Predictions of a model fitted to DFT for real and hypothetical materials:

Ga₂SbAs (I4̄2d) by ML-r2SCAN+rVV10 and r2SCAN -> maximum energy harvesting figure of merit 0.5 GPa
Hf₂TiSnO₈ (P2) by ML-r2SCAN+rVV10 and r2SCAN -> maximum energy harvesting figure of merit 7.1 GPa
Al8InGa3P12 (P21) by ML-r2SCAN -> maximum energy harvesting figure of merit 0.1 GPa
Zr₃Pd₄Sb₄ (I4̄2m) by ML-r2SCAN -> maximum energy harvesting figure of merit 0.0 GPa
MnGe₂F₁₂ (Pca2₁) by ML-r2SCAN -> maximum energy harvesting figure of merit 0.3 GPa
CdZn₇Ni₈O₁₆ (C222) by ML-r2SCAN+U and HSE06 -> maximum energy harvesting figure of merit 0.4 GPa
P₃TiV₂O₉ (C2) by ML-r2SCAN+U and HSE06 -> maximum energy harvesting figure of merit 1.2 GPa
Ba₂Sr₂Fe₆O₁₃ (P1) by ML-r2SCAN+U and HSE06 -> maximum energy harvesting figure of merit 2.2 GPa
Mg₂BiTaO₆ (R3) by ML-r2SCAN -> maximum energy harvesting figure of merit 5.8 GPa
NiTeO4 (C2) by ML-r2SCAN -> maximum energy harvesting figure of merit 3.5 GPa
Sr₂MgSbN (Cmc2₁) by ML-r2SCAN+rVV10 and r2SCAN -> maximum energy harvesting figure of merit 2.7 GPa
Sr₂FeGa₃O₈ (P2₁) by ML-r2SCAN+U and HSE06 -> maximum energy harvesting figure of merit 2.6 GPa
BaSrPdF₆ (Aea2) by ML-r2SCAN -> maximum energy harvesting figure of merit 0.2 GPa
LaMo₃(BO₃)₄ (R32) by ML-r2SCAN+U and HSE06 -> maximum energy harvesting figure of merit 14.2 GPa
PO₂F (Cc) by ML-r2SCAN -> maximum energy harvesting figure of merit 0.7 GPa
BiMgPtSe₃ (P2₁2₁2₁) by ML-r2SCAN -> maximum energy harvesting figure of merit 0.3 GPa
SrPtTeO₆ (P312) by ML-r2SCAN -> maximum energy harvesting figure of merit 1.7 GPa
Nb₂GeS₁₀ (P2₁2₁2) by ML-r2SCAN+rVV10 and r2SCAN -> maximum energy harvesting figure of merit 0.0 GPa
ZnB2Se3S (P1) by ML-r2SCAN+rVV10 and r2SCAN -> maximum energy harvesting figure of merit 0.5 GPa
Mg₄Al₃Cu₃Mo₂O₁₂ (P2₁) by ML-r2SCAN+rVV10 and r2SCAN -> maximum energy harvesting figure of merit 0.5 GPa
Hg2BiAsO6 (Cmc21) by ML-r2SCAN -> maximum energy harvesting figure of merit 2.5 GPa
NaZnSnSb (P2₁2₁2₁) by ML-r2SCAN -> maximum energy harvesting figure of merit 0.3 GPa
InGaAg₂Ge₂Te₈ (Pma2) by ML-r2SCAN+rVV10 and r2SCAN -> maximum energy harvesting figure of merit 0.1 GPa
NaNb₃O₈ (Cm) by ML-r2SCAN -> maximum energy harvesting figure of merit 17.2 GPa
Li₂MgSnS₄ (Pmn2₁) by ML-r2SCAN -> maximum energy harvesting figure of merit 2.0 GPa
KAlO(GaO₄) (P2₁2₁2₁) by ML-r2SCAN+U and HSE06 -> maximum energy harvesting figure of merit 0.7 GPa
Ba₂MgSbAs (Cmc2₁) by ML-r2SCAN+rVV10 and r2SCAN -> maximum energy harvesting figure of merit 2.5 GPa
MgB₄O₇ (Pmn2₁) by ML-r2SCAN and HSE06 -> maximum energy harvesting figure of merit 9.9 GPa
SrAu₂SiS₄ (I222) by ML-r2SCAN+rVV10 and r2SCAN -> maximum energy harvesting figure of merit 6.5 GPa
Sr2ScInS5 (Cmc21) by ML-r2SCAN -> maximum energy harvesting figure of merit 0.5 GPa
KZnGa₃P₄ (P3m1) by ML-r2SCAN -> maximum energy harvesting figure of merit 0.3 GPa
K₂InBS₄ (I4̄) by ML-r2SCAN -> maximum energy harvesting figure of merit 8.0 GPa